# Values estimated by a neural network for materials that may not exist

CsCdAs3O9 in Pnma, C on O's site, in the growth that favours it most by ML-r²SCAN with HSE06 band edges (remark: further charges may be stable) => formation energy with Fermi level in mid gap 5.27 eV